formula	symmetry	system	method	remark	result
rhombohedral Gd3HfO15V4	#160	-	ML-r²SCAN	-	electronic part of the relative permittivity (εel) 5.49
orthorhombic W2C (010)/trigonal PdS2 (0001) interface	-	-	ML-r2SCAN+rVV10	this method failed a lab check	separation work 2.88 J/m^2
amorphous Al62Zn38 oxynitride with 56% N	-	-	ML-r²SCAN	a learned potential made the glass	dielectric constant κ (static) 10.9
orthorhombic F6PbSn2	#64	(131) face	ML-r²SCAN	-	ionisation energy 6.45 eV
La(001) on LiF(110) (rock salt structure)	-	-	ML-r2SCAN+rVV10	this method failed a lab check	ideal work of separation (W_sep) 0.61 J/m^2
Co	I-43m	dilute Ti solute	ML-r²SCAN	-	enthalpy of dissolution of the solute from its elemental form -0.78 eV
junction between GaSb and In0.25Al0.6875Ga0.0625As, (001) orientation, at the in-plane lattice constant of GaSb	-	-	ML-HSE06 with spin–orbit coupling	this method failed a lab check	VBM of GaSb relative to In0.25Al0.6875Ga0.0625As 0.70 eV
orthorhombic Cs3PS4	#62	-	ML-r2SCAN and r2SCAN+rVV10	-	εs 6.9
orthorhombic GeMnO4Zn	#62	-	ML-HSE	without LO-TO splitting	highest optical phonon frequency at Γ 802 cm⁻¹
triclinic AgCl4MnO12	#2	-	ML-HSE	-	estimated electronic band gap 2.35 eV
AlGeS	R-3m	-	ML-r2SCAN+D4	-	B0 37.3 GPa
Se0.57Ag0.43 glass	-	-	ML-r2SCAN+rVV10	a learned potential made the glass	gravimetric density 6.74 g/cm3
Ca2ZrTi(BO3)4	P-1	-	ML-r²SCAN	-	modulus of rigidity (G) 62 GPa
hexagonal AuBiCs2	#194	-	ML-r2SCAN+rVV10	-	average LTC at room temperature excluding isotope scattering, from r2SCAN Boltzmann transport calculations 0.50 W/(m K)
Ba8Co5Ge7O28	P1	-	ML-r2SCAN+U	-	B0 76 GPa
CaLa2Se4	P2/m	-	ML-r2SCAN+rVV10	-	effective hole mass 1.14 m₀
Al0.25Ga0.75As/Zn0.625Cd0.375S0.0625Se0.625Te0.3125 on GaSb(001)	-	-	ML-HSE06 with spin–orbit coupling	this method failed a lab check	VBM of Al0.25Ga0.75As relative to Zn0.625Cd0.375S0.0625Se0.625Te0.3125 0.56 eV
M-LiTa3O8 (110) with a hexagonal Mg (0001) overlayer	-	-	ML-r2SCAN+rVV10 with HSE06 band edges	this method failed a lab check	barrier height ΦBn 0.20 eV
Zn0.3Mg0.29Hf0.22Te0.19Ox glass	-	-	ML-r2SCAN+rVV10	a learned potential made the glass	gravimetric density 6.06 g/cm3
Pt5Ir	Cmmm	(112) surface	ML-r²SCAN	-	E_surf 1.84 J/m^2
tetragonal AgFe4Pt	#124	-	ML-r²SCAN	-	bare plasma frequency ωpl 5.57 eV
amorphous Y0.6La0.4O1.5 on Ge	-	-	ML-r2SCAN with hybrid band edges	a learned potential made the glass; this method failed a lab check	CBO (Y0.6La0.4O1.5 relative to Ge) 2.62 eV
Al0.81Si0.19 glass	-	-	ML-r²SCAN	a learned potential made the glass; the modulus is about 15% above a fully relaxed glass's	modulus of elasticity 86 GPa
monoclinic As2Ca5Mo2O20Pt2	#11	(10-3) face, from the bulk band edges	ML-HSE	-	ionisation energy 7.18 eV
amorphous Ge0.9Sc0.1O1.95 on SiGe3	-	-	ML-r2SCAN with hybrid band edges	a learned potential made the glass; this method failed a lab check	CBO (Ge0.9Sc0.1O1.95 relative to SiGe3) 1.11 eV
monoclinic Al2InRu4	#11	-	ML-r²SCAN	-	estimated electronic band gap 0.00 eV
trigonal GeO6SSb4	#164	-	ML-r2SCAN+rVV10	-	electron effective mass 0.62 m₀
cubic In2O4Sr	#227	oxygen vacancy defect	ML-DD-RSH-CAM	further charges may be stable	(+/0) charge transition level above the VBM 3.73 eV
hexagonal LiO4PSr	#169	-	ML-r²SCAN	-	electronic part of the relative permittivity (εel) 2.63
monoclinic Mo4O15Y2	#14	-	ML-r2SCAN+U	-	B0 45.8 GPa
CuZn/InAs (001) interface	-	-	ML-r²SCAN	-	interface energy per unit area 0.92 J/m^2
Sr4GeP4	Pnc2	-	ML-r2SCAN+rVV10	-	average LTC at room temperature excluding isotope scattering, from r2SCAN Boltzmann transport calculations 2.72 W/(m K)